compound & space group & system & theory & remark & result \\
\hline
BeTi7B13 & #174 & (10-10) surface & ML-DFT (r2SCAN) & - & surface energy γ 3.49 J/m^2 \\
amorphous In69Al24Zn7 oxide & - & - & ML-DFT (r2SCAN) & a learned potential made the glass & static dielectric constant 14.3 \\
melt-quenched amorphous NbGeSe (atomic ratio Nb:Ge:Se = 49:15:36) & - & - & ML-r2SCAN+rVV10 & a learned potential made the glass & formation energy -0.54 eV atom⁻¹ \\
Lu2Ge2O7 & C2/m & Zr on Lu's site & ML-r2SCAN with HSE06 band edges & further charges may be stable & (0/+1) donor level above the valence band 5.02 eV \\
Nb3CaN4 & #166 & (01-18) surface & ML-DFT (r2SCAN) & - & O adsorption energy (r2SCAN) -1.34 eV \\
InTiCa4TeSe6 & #8 & - & ML-r2SCAN+rVV10 & - & formation energy per atom -1.74 eV atom⁻¹ \\
melt-quenched amorphous Si–Y–Al–O–N (30.2 at.% Si, 3.6 at.% Y, 2.5 at.% Al, 51.5 at.% O and 12.1 at.% N) & - & - & ML-r2SCAN with HSE06's shift & a learned potential made the glass; this method failed a lab check & estimated Eg (Tauc) 5.55 eV \\
Ca(H2S)(SH)2 & P43212 & - & ML-r2SCAN+rVV10 & - & electron effective mass m* 0.97 m₀ \\